Approximate values from a learned model for known or invented materials

| Formula | Space group | Case | Functional | Remark | Result |
|---|---|---|---|---|---|
| triclinic CoGe₁₅Te₁₆ | P1, #1 | (01-1) surface | ML-r2SCAN+rVV10 | - | surface formation energy 0.4 J m-2 |
| amorphous Ge28Si32Se40 | - | - | ML-r2SCAN+rVV10 | a learned potential made the glass | formation energy per atom -0.1 eV/atom |
| monoclinic K₂AcBiS₄ | P2/m, #10 | - | ML-r2SCAN+rVV10 | - | effective mass of a hole (m*h) 1.3 m₀ |
| graphite/single-layer SnSe₂ contact | - | - | ML-r2SCAN+rVV10 with HSE06 band edges | this method failed a lab check | Schottky barrier height for electrons 0.2 eV |
| Sc₃CoC₄/CdTe(110) | - | - | ML-r2SCAN with HSE06 band edges | this method failed a lab check | Schottky barrier height for electrons 0.0 eV |
| junction between Al₀.₉₃₇₅Ga₀.₀₆₂₅Sb and In₀.₀₆₂₅Al₀.₈₇₅Ga₀.₀₆₂₅Sb, pseudomorphic on InAs(001) | - | - | ML-HSE06 + SOC | this method failed a lab check | band offset CBM(In₀.₀₆₂₅Al₀.₈₇₅Ga₀.₀₆₂₅Sb) − CBM(Al₀.₉₃₇₅Ga₀.₀₆₂₅Sb) 0.0 eV |
| Na4MgAl2SnO8 | C2 | - | ML-DFT-HSE06 | - | electronic part of the relative permittivity (εel) 2.9 |
| Pd(100)/single-layer SnS contact | - | - | ML-r2SCAN+rVV10 | - | Wad (unrelaxed) 2.5 J m-2 |
| rhombohedral MnAlO₂ | R-3m, #166 | - | ML-r2SCAN+rVV10 | - | predicted bandgap energy 0.0 eV |
| cubic magnesium selenide | Fm-3m, #225 | vacancy-mediated Se self-diffusion, ion charge: -2, path: the easiest | ML-HSE06 on a learned potential's paths | - | migration energy barrier 1.5 eV |
| SrY2Al9 | P6/mmm | - | ML-DFT-r2SCAN | - | plasma frequency 4.2 eV |
| trigonal YAg₂As₂ | P-3m1, #164 | - | ML-DFT-r2SCAN | - | plasma frequency 4.0 eV |
| rhombohedral beryllia | R3m, #160 | - | ML-DFT-r2SCAN | - | total (electronic + ionic) dielectric constant 7 |
| NiAgSbSeS2 | Cc | - | ML-DFT-r2SCAN | - | effective mass of a hole (m*h) 1.6 m₀ |
| tetragonal Ni₃Bi₂Sb₂ | P4/mmm, #123 | - | ML-r2SCAN+rVV10 | - | predicted bandgap energy 0.0 eV |
| tetragonal CdFeAsF | P4/nmm, #129 | - | ML-DFT-r2SCAN | without LO-TO splitting | ω_max(Γ) 297 cm⁻¹ |
| monoclinic C₆H₁₆K₂Br₄N₂ | P2₁/c, #14 | (010) surface, from the bulk band edges | ML-r2SCAN+rVV10 | - | ionization potential 6.4 eV |
| orthorhombic Y₃Pd₄As₄ | Immm, #71 | (112) surface | ML-DFT-r2SCAN | - | workfunction 4.1 eV |
| rhombohedral CaPd₄Al₃ | R-3m, #166 | (10-11) surface | ML-DFT-r2SCAN | - | surface formation energy 1.3 J m-2 |
| monoclinic Rb₂Bi₂(SeO₃)₃F₂ | Cm, #8 | O-site N | ML-r2SCAN with HSE06 band edges | further charges may be stable | charge-state transition level (-1/0) referenced to the VBM 1.5 eV |
| Pb(111) on TaC(001) (rock salt structure) | - | - | ML-r2SCAN+rVV10 | this method failed a lab check | ideal work of separation (W_sep) 1.0 J m-2 |
| orthorhombic AlZn₃CuOs₃Rh₁₂ | Cmcm, #63 | - | ML-DFT-r2SCAN | - | predicted bandgap energy 0.0 eV |
| Ga2Sn2S5 | Pna21 | - | ML-r2SCAN+rVV10 | - | predicted bandgap energy 2.0 eV |
| triclinic Mg₄ZrAs₄ | P-1, #2 | antisite Zr on the Mg sublattice | ML-r2SCAN with HSE06 band edges | further charges may be stable | charge-state transition level (0/+1) referenced to the VBM 1.0 eV |